* β-Al1.5Ga0.5O3/β-Al0.75Ga1.25O3 on β-Al1.25Ga0.75O3(010): an ML model of a dielectric-dependent hybrid + spin-orbit coupling (remark: this method failed a lab check) conduction band offset ΔEc (positive if lower in the first layer) -0.75 eV
* Ce1 O16 Th6 Zr1 (F-43m): ML-DFT-r2SCAN static εr 25.7
* C1 Tl1 Y2(0001) slab (P63/mmc): ML-DFT-PBEsol γ_surf 1.15 J m-2
* Bi1 La6 Se5(010) slab (C2/m): ML-r²SCAN+rVV10 work function 2.59 eV
* Ir with Hg in solid solution (650 K): ML-DFT-r2SCAN Gibbs energy of GB segregation -0.98 eV
* Cu3Ru4O12 (Im-3): ML-DFT-r2SCAN formation enthalpy -1.04 eV atom⁻¹
* O36 Ru5 Sn1 Sr24(01-11) slab (P-3): ML-DFT-r2SCAN γ_surf 0.90 J m-2
* Fm-3m Li2S(111) on P21/c LaTaO4(100): ML-r²SCAN+rVV10 with HSE06 band edges valence band offset ΔEv (positive if lower in the substrate) 1.73 eV
* a-Al2O3–crystalline HfV interface, with 7 O/nm² at the interface: ML-DFT-r2SCAN (remark: a learned potential made the glass) rigid work of separation 2.47 J m-2
* GaAs0.125P0.625Sb0.25/Hg0.1875Zn0.8125S0.0625Te0.9375 heterojunction on GaAs(001): ML-HSE06 + spin-orbit coupling (remark: this method failed a lab check) valence band offset ΔEv (positive if lower in the second layer) -0.32 eV
* Pb(111) on B2O3(01−11) (trigonal boria structure): ML-r²SCAN+rVV10 with HSE06 band edges Schottky barrier Φn 2.64 eV
* C16H32CoN2O16P4 (P-1): ML-r²SCAN+rVV10 CBM effective mass 25.5 m_0
* Co1 Mo2 Pt1 Si2(112) slab (Pmn21): ML-r²SCAN+rVV10 γ_surf 2.55 J m-2
* hexagonal LaCu2(10-10) contact on tetragonal Sr4P2O(101): ML-r²SCAN+rVV10 with HSE06 band edges (remark: this method failed a lab check) Schottky barrier Φn 0.56 eV
* Au2IrCl5·H2O (Pnma): ML-DFT-r2SCAN bulk elastic modulus 20.1 GPa
* Ca8 Mn2 O24 P3 Sb3 (Im-3m): ML-r²SCAN+U (remark: without LO-TO splitting) ω_max(Γ) 960 1/cm
* Ba2 In1 Sn2 (C2/m): ML-DFT-r2SCAN Drude plasma energy ħΩ_p 1.23 eV
* NaIO4 (sodium metaperiodate) (I41/a), Na_I: ML-DFT-HSE06 (remark: further charges may be stable) trap level Et − Ev (0/−1) 2.47 eV
* AlAs0.5625Sb0.4375/AlSb on InP(001): ML-HSE06 + spin-orbit coupling (remark: this method failed a lab check) valence band offset ΔEv (positive if lower in the second layer) -0.54 eV
* stack with a mixed oxide of thulium (50%) and vanadium (50%) between amorphous SiO2 and amorphous HfO2: ML-DFT-r2SCAN (remark: a learned potential made the glass; this method failed a lab check; the HfO2 is largely crystalline) ΔVT -0.137 V
* Al1 La2 O1 Sr1 (P4/mmm): ML-r²SCAN+rVV10 G 40.4 GPa
* La3 O3 Ti2 (Immm): ML-DFT-r2SCAN Drude plasma energy ħΩ_p 2.71 eV
* I1 Mo1 Se1 Ta1 Te2(001) slab (Pmna): ML-r²SCAN+rVV10 ionization energy 4.93 eV
* SeS2 (selenium disulphide) (I-42d), S_Se: ML-r²SCAN with HSE06 band edges (remark: further charges may be stable) trap level Et − Ev (0/−1) 2.02 eV